Estimates, from a fitted model

compound | ML-estimated Debye temperature [kelvin]
CdAg2SnSe2S2: 180
FePtCd: 230
CuTe3.95Ir2S0.05: 160
V0.55Nb0.45: 300
ScTa: 260
Sm4GeO8: 410
EuRu2Si2: 310
Ge0.7Al0.3Te: 200
LuSiPt (space group F-43m): 260
NiPt3: 280
Li2HgSn (space group F-43m): 200
CaTi2 (space group Fd-3m): 320
ErPdSi3: 370
CsErCdS3: 200
Pr2Ca2Hf2SiGe6: 290
Sm3MoO7: 410
Ca0.7La0.4Ti0.6Fe0.3O3: 540
La0.25Gd0.75H3: 400
As2Ni3Y: 360
DyRhF5: 310
TaAuCu4: 300
Ca2TlRuO6: 400
Ni0.6Mn0.4 (space group Fm-3m): 420
Ho8Al5Ru: 260
BaZn0.25Ni1.75As2: 260
CdTiNi2P2: 380
V0.33Ru1.67: 480
K4Re2Lu8: 120
Nb5Ru3: 380
Hf(TeO4)2: 460
Zn0.85Ga0.15: 320
LaSi3Fe: 440